Approximate values from a learned model (not calculations):

We ran ML-DD-RSH-CAM on Cu on the Zn site in Ba9 Cu2 O14 Zn4 (space group No. 12) (remark: further charges may be stable) and found that its (0/−1) acceptor level above the valence band is 3.27 eV.
When Rh substituting for As in ordered GaSb₀.₅As₀.₅ (space group No. 115) is calculated with ML-HSE (remark: further charges may be stable), the (0/−1) acceptor level above the valence band is 0.24 eV.
We ran ML-HSE on a vacant W site in Mg1 N4 W2 (space group No. 13) (remark: further charges may be stable) and found that its (0/−1) acceptor level above the valence band is 0.37 eV.
We ran ML-r2SCAN with HSE06 band edges on a vacant C site in C3 Sc3 Y1 (space group No. 198) (remark: further charges may be stable) and found that its (0/−1) acceptor level above the valence band is 0.98 eV.
When Li substituting for Mn in Fr2 Mn1 S2 (space group No. 72) is calculated with ML-r2SCAN+rVV10 with HSE06 band edges (remark: further charges may be stable), the (0/−1) acceptor level above the valence band is 1.07 eV.
We ran ML-HSE on Be substituting for Al in Al1 As1 S4 (space group No. 112) (remark: further charges may be stable) and found that its (0/−1) acceptor level above the valence band is 0.80 eV.
When a vacant P site in Be1 Na4 P2 (space group No. 166) is calculated with ML-r2SCAN+rVV10 with HSE06 band edges (remark: further charges may be stable), the (0/−1) acceptor level above the valence band is 2.23 eV.
When Hf substituting for Cd in Cd2 P4 Si1 Sn1 (space group No. 82) is calculated with ML-r2SCAN with HSE06 band edges (remark: further charges may be stable), the (0/−1) acceptor level above the valence band is 1.95 eV.
We ran ML-DD-RSH-CAM on N on Te's site in Cu2CdGeTeSe3 (space group Cm) (remark: further charges may be stable) and found that its (0/−1) acceptor level above the valence band is 0.10 eV.
When S on Si's site in Ag2SiS3 (space group Cc) is calculated with ML-HSE (remark: further charges may be stable), the (0/−1) acceptor level above the valence band is 1.01 eV.
We ran ML-DD-RSH-CAM on the B self-interstitial in stillwellite-type NdSiBO₅ (space group No. 144) (remark: further charges may be stable; 4f levels left out) and found that its (0/−1) acceptor level above the valence band is 5.98 eV.
When N on O's site in LiTiOF (space group Pc) is calculated with ML-r2SCAN with HSE06 band edges (remark: further charges may be stable), the (0/−1) acceptor level above the valence band is 0.46 eV.